Estimates, from a fitted model

Columns: ML-estimated volume modulus [GPa]; ML-estimated total thermal conductivity [W/(m K)]
Cu3 Na1 S6 Se5 Y1: 42.1 0.96
Au0.06Pd0.94Te2: 64 17.2
Ge2 O1 Sr2 Te6 Zn1: 31.7 0.68
K0.7Na1.3MgC2O6: 60 2.41
TiV2H2O6: 131 3.44
Bi0.3Dy0.7I3: 13.8 0.420
Ca2TaVC6 [P21/c]: 143 6.9
C1 Fe2 Ge1 O7: 121 5.5